Estimates, from a fitted model

compound | ML-estimated energy gap [electron volts]
V2GeO4 | 0.90
NdAg(WO4)2 | 3.45
LaFeP0.94S0.06O | 0.52
K₂Al₂Sb₂O₆.₃Se₀.₇ | 3.51
Cr3Y5O12 | 2.99
Mo₀.₉W₀.₁O₂ (molybdenum tungsten oxide) | 1.07
SrCu₂GeTe₄ (P3₁, no. 144) | 0.88
K₂VCuI₄ (potassium vanadium copper iodide) | 2.36
Al₀.₉₈Zn₀.₀₂N (aluminum zinc nitride) | 6.03
Na₁₃Ge₃VS₁₆ | 2.40
CsCu₂TeS₆ | 1.82
Cu₀.₅Ge₀.₄Sn₀.₆Pb₁.₇₅S₄ | 1.35
CdSe0.72S0.28 | 1.87
Eu0.85Ba0.15S | 1.81
Ba₂GeSe₂S₂ | 2.67
TbV2BO8 (I41/amd) | 3.32
AgSn5BiSe9 | 0.73
CaYH₃SeO₇ | 5.13
FeGdP3 | 0.28
KMn5S8 | 1.23
Ce₂Cu₆Bi₃As₃O₂₁ | 2.31
NaV₀.₀₅P₀.₉₅O₃ | 3.56
LiCl₀.₇F₀.₃ | 9.31
KYP₂O₇ | 7.14